Surrogate-model predictions

bixbyite scandium(III) oxide, interstitial Hf diffusion, q = +4 / ML-predicted r²SCAN / migration barrier 2.38 eV